Estimates from a network trained on simulations for materials that may not exist (not calculations).

We ran ML-r²SCAN+U on cubic CaTa2O4 (Fd-3m) (at T = 300 K) and found that its lattice contribution to thermal conductivity in the isotopically pure limit is 11.2 W/(m·K).
We ran ML-r2SCAN on tetragonal Ba2HI2F (P-4m2) (at T = 300 K) and found that its lattice contribution to thermal conductivity in the isotopically pure limit is 1.76 W/(m·K).
We ran ML-r2SCAN on monoclinic Sr2InRuO6 (P21/c) (at T = 300 K) and found that its lattice contribution to thermal conductivity in the isotopically pure limit is 3.8 W/(m·K).
When orthorhombic Cs2Sb (Pnma) (at T = 300 K) is calculated with ML-r²SCAN+rVV10, the lattice contribution to thermal conductivity in the isotopically pure limit is 0.33 W/(m·K).
When Nd7Mn9O28 (Pm) is calculated with ML-r2SCAN, the mean κ_lat at 300 K with no phonon–isotope scattering (r2SCAN phonon BTE) is 4.7 W/(m·K).
We ran ML-r2SCAN on monoclinic Sr3TeO6 (P21/c) and found that its mean κ_lat at 300 K with no phonon–isotope scattering (r2SCAN phonon BTE) is 1.93 W/(m·K).
When rhombohedral Sr2CaLa2Sn3O12 (R32) is calculated with ML-r2SCAN, the mean κ_lat at 300 K with no phonon–isotope scattering (r2SCAN phonon BTE) is 2.37 W/(m·K).
When Ho8InGa7O24 (Cmm2) (at 300 K) is calculated with ML-r2SCAN, the lattice contribution to thermal conductivity in the isotopically pure limit is 3.5 W/(m·K).
We ran ML-r²SCAN+rVV10 on triclinic K2Ag2TiS4 (P1) (temperature: 300) and found that its mean κ_lat at 300 K with no phonon–isotope scattering (r2SCAN phonon BTE) is 0.41 W/(m·K).
When hexagonal Cu3Pa7O19 (P63/m) (at T = 300 K) is calculated with ML-r²SCAN+U, the lattice contribution to thermal conductivity in the isotopically pure limit is 1.78 W/(m·K).
We ran ML-r²SCAN+rVV10 on tetragonal YAgO2 (P-421m) and found that its mean κ_lat at 300 K with no phonon–isotope scattering (r2SCAN phonon BTE) is 4.8 W/(m·K).
When MgCoSi2O6 (R3) (at 300 K) is calculated with ML-r²SCAN+U, the lattice contribution to thermal conductivity in the isotopically pure limit is 14.6 W/(m·K).
When monoclinic K2In2S7 (C2/c) (at T = 300 K) is calculated with ML-r2SCAN, the lattice contribution to thermal conductivity in the isotopically pure limit is 0.77 W/(m·K).
We ran ML-r2SCAN on La4Ti3O12 (P31c) (at 300 K) and found that its lattice contribution to thermal conductivity in the isotopically pure limit is 1.97 W/(m·K).
When SrCa2MgF8 (P2/m) (at 300 K) is calculated with ML-r2SCAN, the lattice contribution to thermal conductivity in the isotopically pure limit is 2.67 W/(m·K).
We ran ML-r2SCAN on Mg7CdO8 (P4/mmm) (temperature: 300) and found that its mean κ_lat at 300 K with no phonon–isotope scattering (r2SCAN phonon BTE) is 13.5 W/(m·K).
When monoclinic BaAc2Zn2SnF16 (C2/m) is calculated with ML-r2SCAN, the mean κ_lat at 300 K with no phonon–isotope scattering (r2SCAN phonon BTE) is 1.17 W/(m·K).
When cubic CaCu3Hg2W6O24 (P-43m) (at T = 300 K) is calculated with ML-r2SCAN, the lattice contribution to thermal conductivity in the isotopically pure limit is 1.34 W/(m·K).
When CuSr2AgIn2S6 (P21/c) (temperature: 300) is calculated with ML-r2SCAN, the mean κ_lat at 300 K with no phonon–isotope scattering (r2SCAN phonon BTE) is 0.68 W/(m·K).
We ran ML-r2SCAN on Ag3NbTe2S2 (Cmm2) (at 300 K) and found that its lattice contribution to thermal conductivity in the isotopically pure limit is 2.04 W/(m·K).
We ran ML-r2SCAN on tetragonal TlBa2TaO6 (I4/m) (at T = 300 K) and found that its lattice contribution to thermal conductivity in the isotopically pure limit is 1.93 W/(m·K).
We ran ML-r2SCAN on SrCa2F6 (C2/m) (at 300 K) and found that its lattice contribution to thermal conductivity in the isotopically pure limit is 2.59 W/(m·K).
When trigonal K3LaBi2O6 (P-3m1) (temperature: 300) is calculated with ML-r2SCAN, the mean κ_lat at 300 K with no phonon–isotope scattering (r2SCAN phonon BTE) is 1.92 W/(m·K).
When rhombohedral LiTbS2 (R-3m) is calculated with ML-r2SCAN, the mean κ_lat at 300 K with no phonon–isotope scattering (r2SCAN phonon BTE) is 2.56 W/(m·K).